# Properties predicted by machine learning for known or invented materials (not first-principles results)

Within ML-DFT (r2SCAN), Na₆Ta₃Sb₃As₂P₂O₂₈ [P-1] is found to have an electron band mass of 1.24 m_e. Within ML-r2SCAN+rVV10, α-In₂Se₃ monolayer (tetrahedral indium down)/tantalum diselenide is found to have a work per unit area to rigidly separate the interface of 0.24 J/m2. The neutral Te vacancy (VTe) in Mg₂Cd₂Te₃O [P-4m2] (Te-rich limit) was studied in ML-DFT (r2SCAN), where its energy of formation equals 2.34 eV. InP/In0.25Al0.75As0.5625Sb0.4375 on InP(001) was studied in ML-HSE06+SOC (remark: this method failed a lab check), where its E_c(In₀.₂₅Al₀.₇₅As₀.₅₆₂₅Sb₀.₄₃₇₅) - E_c(InP) equals 0.70 eV. Within ML-DFT (r2SCAN), N in the Al matrix (T = 850 K) is found to have a ΔG_seg (bulk → GB) of -0.32 eV. titanium trisulfide monolayer/aluminum(111) was studied in ML-r2SCAN+rVV10, where its work per unit area to rigidly separate the interface equals 1.41 J/m2. Within ML-r2SCAN with HSE06's shift, non-crystalline 42.9Nb₂O₅·35.7HfO₂·21.4TiO₂ (remark: a learned potential made the glass; this method failed a lab check) is found to have an estimated optical band gap (Tauc) of 4.20 eV. The Se vacancy (VSe) in Zr₃In₂HgSe₉ [C2] was studied in ML-hybrid DFT (HSE06) (remark: further charges may be stable), where its (−/0) thermodynamic transition level above the valence band edge equals 1.02 eV. Cd₂ZnTe₃(010) surface [Cc] (from the bulk band edges) was studied in ML-r2SCAN+rVV10, where its ionization energy equals 5.48 eV. CaNi₂AsN(100) surface [Cmcm] was studied in ML-DFT (PBEsol), where its specific surface energy equals 1.33 J/m2. Mg2Ni3Au2 [R-3m] was studied in ML-DFT (r2SCAN), where its bulk modulus equals 121 GPa. Within ML-DFT (r2SCAN), GdY₁₅O₂₄ [C2] is found to have an electron band mass of 0.60 m_e.